Surrogate-model predictions

When Be_{Hf}-Co_{i} in monoclinic HfO2 is calculated with ML-predicted HSE06 hybrid DFT, the binding energy (positive if they attract) (Be_Hf(-2) + Co_i(0) → Be_Hf–Co_i(-2)) is 1.2 eV.
When As_{N}-Na_{Ga} in GaN is calculated with ML-HSE06 hybrid DFT, the binding energy (positive if they attract) (between neutral defects) is 1.5 eV.
We ran ML-estimated HSE06 hybrid DFT on Ti_{Si}-Be_{i} in 4H-SiC and found that its binding energy (positive if they attract) (Ti_Si(-1) + Be_i(0) → Ti_Si–Be_i(-1)) is 0.97 eV.
When Sn on Zr's site next to Y on Zr's site in monoclinic ZrO2 [P21/c] is calculated with ML-HSE06 hybrid DFT, the binding energy (positive if they attract) (Fermi level at mid-gap) is 0.11 eV.
When Ge_{In}-Sb_{In} in cubic In2O3 is calculated with ML-HSE06 hybrid DFT, the binding energy (positive if they attract) (between neutral defects) is -0.58 eV.
When Sn_{Ga}-Cl_{i} in beta-Ga2O3 [C2/m] is calculated with estimated HSE06 hybrid DFT, the binding energy (positive if they attract) (Sn_Ga(+1) + Cl_i(0) → Sn_Ga–Cl_i(+1)) is -0.04 eV.
We ran surrogate HSE06 hybrid DFT on Te_{Si}-Cr_{i} in Si and found that its binding energy (positive if they attract) (Fermi level at mid-gap) is 0.11 eV.
We ran ML-predicted HSE06 hybrid DFT on Sc_{Al}-Li_{i} in AlN and found that its binding energy (positive if they attract) (Sc_Al(0) + Li_i(-1) → Sc_Al–Li_i(-1)) is 0.85 eV.